Estimated by a model fitted to DFT

ML-estimated r2SCAN+rVV10 run on zinc(0001)/silicon(111) (remark: this method failed a lab check: work of separation) finished: interfacial work of separation = 1.81 J m-2
ML-estimated r2SCAN+rVV10 run on dicobalt boride (110)/lithium(100) finished: interfacial work of separation = 2.93 J m-2